Compound; Method; Remark; Electron barrier [eV]
1L BiOCl on a Rh(100) electrode; ML-r²SCAN+rVV10 with HSE06 band edges; this method failed a lab check; -0.2
monolayer MoSSe (Se side down) on Rh(110); ML-r²SCAN+rVV10 with HSE06 band edges; this method failed a lab check; 1.0
monolayer BiOBr on In(101); ML-r²SCAN+rVV10 with HSE06 band edges; this method failed a lab check; -0.4
1L α-In2Se3 (octahedral In down) on an Al(110) electrode; ML-r²SCAN+rVV10 with HSE06 band edges; this method failed a lab check; -0.3
1L arsenene on an IrO2(110) electrode; ML-r²SCAN+rVV10 with HSE06 band edges; this method failed a lab check; 0.7
monolayer PdS2 on Rh(111); ML-r²SCAN+rVV10 with HSE06 band edges; this method failed a lab check; 0.8
1L ZrNCl on an In(001) electrode; ML-r²SCAN+rVV10 with HSE06 band edges; this method failed a lab check; 0.2
1L WSSe (S side down) on an Ag(110) electrode; ML-r²SCAN+rVV10 with HSE06 band edges; this method failed a lab check; 0.3
1L TiS3 on a TiN(100) electrode; ML-r²SCAN+rVV10 with HSE06 band edges; this method failed a lab check; 0.1
1L GeS on a Bi(0001) electrode; ML-r²SCAN+rVV10 with HSE06 band edges; this method failed a lab check; 1.1
1L MoTe2 on a Pd(111) electrode; ML-r²SCAN+rVV10 with HSE06 band edges; this method failed a lab check; 0.9
monolayer h-BN on Fe(110); ML-r²SCAN+rVV10 with HSE06 band edges; this method failed a lab check; 2.2
1L HfS2 on a Ti2CCl2 electrode; ML-r²SCAN+rVV10 with HSE06 band edges; this method failed a lab check; 0.2
1L WSi2N4 on a Ta(110) electrode; ML-r²SCAN+rVV10 with HSE06 band edges; this method failed a lab check; 1.3
1L Bi2Se3 on an Au(111) electrode; ML-r²SCAN+rVV10 with HSE06 band edges; this method failed a lab check; -0.7
1L MoSSe (S side down) on a Ti3C2Cl2 electrode; ML-r²SCAN+rVV10 with HSE06 band edges; this method failed a lab check; 0.3
1L GaS on a Cu(100) electrode; ML-r²SCAN+rVV10 with HSE06 band edges; this method failed a lab check; 0.6
1L PdSe2 on a TiS2 electrode; ML-r²SCAN+rVV10 with HSE06 band edges; this method failed a lab check; 1.8
1L ZrNCl on a MoSi2(110) electrode; ML-r²SCAN+rVV10 with HSE06 band edges; this method failed a lab check; 0.1
1L WSi2N4 on a TiTe2 electrode; ML-r²SCAN+rVV10 with HSE06 band edges; this method failed a lab check; 2.0
1L MoSi2N4 on a Rh(110) electrode; ML-r²SCAN+rVV10 with HSE06 band edges; this method failed a lab check; 0.2
1L phosphorene on a Co(10-10) electrode; ML-r²SCAN+rVV10 with HSE06 band edges; this method failed a lab check; 0.6
1L SnS2 on a Ti2CCl2 electrode; ML-r²SCAN+rVV10 with HSE06 band edges; this method failed a lab check; 0.3
1L GaS on a graphite electrode; ML-r²SCAN+rVV10 with HSE06 band edges; this method failed a lab check; 1.0